Estimated by a model fitted to DFT

According to ML-predicted HSE06, Be on Hf's site next to N on O's site in polar orthorhombic HfO2 (remark: shallow levels aren't counted) has a thermodynamic +2/+1 level above the valence band of 2.14 eV.